Learned estimates of DFT results for known or invented materials

## orthorhombic MgRhAl [#62]
ML-DFT-r2SCAN results
reflectance at 650 nm: 66 %

## tetragonal SrScHfPt2 [#119]
ML-DFT-r2SCAN results
reflectance at 650 nm: 46 %

## SeRh6Ca [P4/mmm]
ML-DFT-r2SCAN results
reflectance at 650 nm: 69 %

## tetragonal DyIr2Ge2 [#129]
ML-DFT-r2SCAN results
reflectance at 650 nm: 54 %

## monoclinic MgPd3Al [#9]
ML-DFT-r2SCAN results
reflectance at 650 nm: 63 %

## orthorhombic Sr2Mn2Cr2Si4NiPt3 [#25]
ML-DFT-r2SCAN results
reflectance at 650 nm: 49 %

## monoclinic WCu5Ga4 [#12]
ML-DFT-r2SCAN results
reflectance at 650 nm: 57 %

## hexagonal SrCa2Zn6 [#191]
ML-DFT-r2SCAN results
reflectance at 650 nm: 77 %

## RbSn2OS2 [P4/mmm]
ML-DFT-r2SCAN results
reflectance at 650 nm: 22 %

## hexagonal YUCoGe3 [#189]
ML-DFT-r2SCAN results
reflectance at 650 nm: 50 %

## cubic ScCu4Ga [#216]
ML-DFT-r2SCAN results
reflectance at 650 nm: 75 %

## tetragonal GePt5Ag [#123]
ML-DFT-r2SCAN results
reflectance at 650 nm: 65 %

## CsBa2 [Imma]
ML-DFT-r2SCAN results
reflectance at 650 nm: 57 %

## tetragonal TaPd2Ag [#123]
ML-DFT-r2SCAN results
reflectance at 650 nm: 62 %

## orthorhombic BaNi3Bi [#74]
ML-r2SCAN+rVV10 results
reflectance at 650 nm: 54 %

## tetragonal Ca2Zn3InSn4 [#115]
ML-DFT-r2SCAN results
reflectance at 650 nm: 58 %

## orthorhombic Ge4ON3 [#65]
ML-DFT-r2SCAN results
reflectance at 650 nm: 41 %

## MgCu2Pd2 [C2/m]
ML-DFT-r2SCAN results
reflectance at 650 nm: 63 %

## hexagonal Hf5Sn3 [#193]
ML-DFT-r2SCAN results
reflectance at 650 nm: 53 %

## monoclinic La12Sn2Hg4Te3I16 [#12]
ML-r2SCAN+rVV10 results
reflectance at 650 nm: 23 %

## SrCaPd2 [P4/mmm]
ML-DFT-r2SCAN results
reflectance at 650 nm: 69 %

## cubic Ra2MnH6 [#225]
ML-DFT-r2SCAN results
reflectance at 650 nm: 13 %

## OsNi6Pd [P-6m2]
ML-DFT-r2SCAN results
reflectance at 650 nm: 70 %

## orthorhombic Hf2Ni10Ge2N5 [#33]
ML-DFT-r2SCAN results
reflectance at 650 nm: 48 %